About these data: all values are estimated by a machine-learned model of the named method and are neither calculated nor measured. Some random noise has been added.

Note on the nearest-neighbour configuration of Nb at a site normally held by Ge and C at an interstitial site in germanium (remark: all defects neutral): defect-defect binding energy with ML-estimated HSE06 is about 2.8 eV.
The pair dissociation energy (energy needed to split the neutral pair into isolated neutral defects) that ML-estimated HSE06 assigns to one vanadium atom in place of a host Ge atom paired with an interstitial C atom at nearest-neighbour distance in SiGe, ordered as zinc blende (the real alloy is random) is about 3.2 eV.
Applied to the vacancy-centred SbV cluster in silicon after capturing a single F interstitial, ML-estimated HSE06 gives the interstitial trapping energy (energy before capture minus energy after, neutral charge states throughout) as 2.4 eV.
The table lists the ML-estimated HSE06 trapping energy (energy released when the neutral cluster binds one more neutral interstitial) for a monovacancy with three Al substituted in its first shell in Ge (Fd-3m) after capturing an extra N atom between lattice sites as 6.1 eV.
This section concerns interstitial S paired with one Sb atom in place of a host Si atom at nearest-neighbour distance in silicon, whose complex binding energy (sum of the two neutral formation energies minus that of the neutral pair) in ML-estimated HSE06 is 0.7 eV.
Evaluating the interstitial-to-cluster binding energy for the vacancy-dopant cluster Be3V in Si after capturing a single Fe interstitial (remark: all defects neutral) with ML-estimated HSE06 gives 2.2 eV.
Within the ML-estimated HSE06 approximation, the interstitial trapping energy (energy before capture minus energy after, neutral charge states throughout) for the vacancy-centred Bi2V cluster in silicon with one B atom in an interstitial position attached takes the value 5.0 eV.
Note that the ML-estimated HSE06 neutral-interstitial binding energy for interstitial Ru attached to a dopant-vacancy complex of composition Si4V in germanium is 4.84 eV.
The ML-estimated HSE06 prediction for the pairing energy (isolated neutral defects minus neutral pair, positive if bound) of Cr on a host lattice site immediately neighbouring substitutional Y on the Si site in Si (Fd-3m) is 2.66 eV.
Entry for the complex formed when the Ag interstitial joins a vacancy whose nearest neighbours include three Zn in Si (Fd-3m): ML-estimated HSE06 interstitial binding energy (relative to the existing neutral cluster and a distant neutral interstitial, positive if bound) = 3.46 eV.
